Machine-learning estimates, not calculations

When P-6m2 MoP(10-11) on Cmcm CaTi2O4(010) is calculated with ML-estimated r2SCAN+rVV10, the work of separation per unit area is 2.24 J m⁻².
We ran ML-estimated r2SCAN+rVV10 on a film of RuAl(111) on tetragonal HfO2(001) (remark: this method failed a lab check: work of separation) and found that its work of separation per unit area is 1.86 J m⁻².
When Im-3m Ta(110) on F-43m ScPtSb(110) is calculated with ML-estimated r2SCAN+rVV10 (remark: this method failed a lab check: work of separation), the work of separation per unit area is 3.54 J m⁻².
We ran ML-estimated r2SCAN+rVV10 on I4/mcm Mo2B(001) on Fd-3m LaRu2(100) and found that its work of separation per unit area is 4.19 J m⁻².